Si$_{16}$H$_{14}$MnN$_8$ (P2$_1$/c) by ML-r2SCAN+rVV10 => Curie Weiss temperature -29 K
Cu$_8$Ni$_4$Ca (I4/mmm) by ML-r2SCAN => transverse sound speed 2.66 km/s
KNaN$_2$H$_4$ (P3$_2$21) by ML-r2SCAN => distance to the next conduction band 2.13 eV
Ir$_2$La$_3$Sr$_2$ (C2/m) by ML-r2SCAN => absorption of a small sphere in water (700 to 1350 nm) 6.85 μm²/μm³
AgAuO$_2$H$_2$ (P$\bar{1}$) by ML-r2SCAN+rVV10 => density 7.65 g/cm³
ordered K$_{0.5}$Rb$_{0.5}$Sn$_{0.5}$Ge$_{0.5}$S$_2$ (#1) by ML-r2SCAN => largest shear d 26.2 pC/N
Gd(SH)2Cl (P21/m) by ML-r2SCAN+rVV10 shifted to the HSE06 gap => direct absorption at 589 nm 0.0 per μm
Ti$_6$Hf$_5$CoYMg$_3$O$_{28}$ (P$\bar{1}$) by ML-r2SCAN+rVV10 => density 6.44 g/cm³